These notes report only estimates from a machine-learned model of what the named methods would give, not calculations or measurements. Some random noise has been added.

The surrogate r2SCAN result for the impurity-modified work of separation of Ir(001) on rhombohedral perovskite-type LaAlO3(11-20) with 3.3 H atoms per square nanometre where the two meet (remark: not checked against measurements) is about 0.87 J/m2.
For a pair of adjacent defects in Si2N2O (Cmc21) comprising a single Ni interstitial and the Pt_N substitutional defect, the pair binding energy (energy of the isolated neutral defects minus that of the neutral pair) expected from surrogate HSE06 is about 3.4 eV.
Surrogate HSE06 puts the pair binding energy (neutral charge states, negative if unbound) for HfO2 (Pca21) with the Ag interstitial sitting right next to C on the O sublattice at 3.6 eV.
For Ag at an interstitial site in the interfacial region of Os/Ge(111) (remark: an idealized interface), the dopant segregation energy expected from surrogate r2SCAN is -1.4 eV.
The entry for Sb at a site normally held by Ge at the junction of LaS (relaxed from COD 1539531) and Ge(001) (remark: an idealized interface) records the surrogate r2SCAN solute segregation energy (energy with the dopant at its preferred interface site less that with it in the semiconductor) as -1.0 eV.
Going by surrogate HSE06, the interstitial-to-cluster binding energy for the S_i defect bound to a monovacancy with one In substituted in its first shell in Ge (remark: all defects neutral) should be 3.69 eV.
For the impurity-modified work of separation of the RuAl(110)/TaB(111) (CrB structure) interface after the addition of 6.9 atoms of Si per square nanometre (remark: this method has passed no lab check, and failed one on pairs that react), surrogate r2SCAN+rVV10 yields 3.2 J/m2.
